Surrogate-model predictions

crystal, theory, remark, work of separation [J/m²]
bcc Cr(100)/cubic YNiBi(100) stack, ML-predicted r2SCAN+rVV10, this method failed a lab check: work of separation, 2.04
Pm-3m ZrIr3(100) on Cmcm Sr3Sn2O7(100), ML-predicted r2SCAN+rVV10, this method failed a lab check: work of separation, 2.28
Cmcm Y3Ge4(001) on Pmc21 ScAlN2(100) [wurtzite (11-20)], ML-predicted r2SCAN+rVV10, this method failed a lab check: work of separation, 1.83
hexagonal Tc(10-10)/hexagonal BeO(11-20) stack, ML-predicted r2SCAN+rVV10, this method failed a lab check: work of separation, 0.92
P3121 IrGe4(10-11) on Fm-3m NbN(100), ML-predicted r2SCAN+rVV10, -, 1.76
monoclinic Pt3Si(10-1)/tetragonal ZnF2(100) stack, ML-predicted r2SCAN+rVV10, this method failed a lab check: work of separation, 0.65
Fm-3m Pb(100) on Fddd TiGe2(010), ML-predicted r2SCAN+rVV10, -, 1.17
orthorhombic SiSe2(010)/cubic CdSe(100) stack, ML-predicted r2SCAN+rVV10, -, 0.31